In place of calculations or measurements, all entries below give a machine-learned model's estimate of what the named method would yield. Some random noise has been added.

Note on a pair of adjacent defects in CdTe comprising an extra B atom between lattice sites and one Pt atom in place of a host Cd atom: pair dissociation energy (energy needed to split the neutral pair into isolated neutral defects) with ML-HSE06 is about 2.5 eV.
Based on ML-r2SCAN, the dopant segregation energy (positive if the dopant prefers the semiconductor interior to every interface site) for one Al atom in an interstitial position at the interface of amorphous TiZrO4 on Ge(001) (remark: an idealized interface; a learned potential made the glass) is estimated at about -5.42 eV.
For the Bi_Ge substitutional defect sitting between the ScPd3 film and the Ge(111) surface (remark: an idealized interface), ML-r2SCAN gives the segregation energy as -1.4 eV.
With ML-HSE06, the trap binding energy (last interstitial only, all species neutral, positive if trapped) for interstitial Zr added to a vacant site bordered by three B in substitutional positions in silicon is 4.9 eV.
The predicted pair binding energy (neutral charge states, negative if unbound) for a defect pair in monolayer MoSe2 with a single Pd atom replacing Mo next to a single F adatom, using ML-HSE06, is 1.77 eV.
Our ML-r2SCAN estimate of the interfacial segregation energy (energy at the preferred interface site, taking the semiconductor interior as zero) for one Ti atom in an interstitial position at an interface site in the PdIn/Ge(001) stack (remark: an idealized interface) is -2.3 eV.
We report the ML-HSE06 stepwise interstitial binding energy for an interstitial Mo atom attached to a vacancy whose nearest neighbours include one S in germanium (remark: all defects neutral) as 2.9 eV.
In ML-HSE06, the neutral-pair binding energy associated with a single Al atom replacing Mo paired with an adsorbed Sc atom at nearest-neighbour distance in monolayer MoS2 is about 2.6 eV.
For a vacancy with one C and two Ga on neighbouring lattice sites in Ge, we find the ML-HSE06 total binding energy (neutral cluster relative to all its separate neutral parts, positive if bound) to be 1.1 eV.
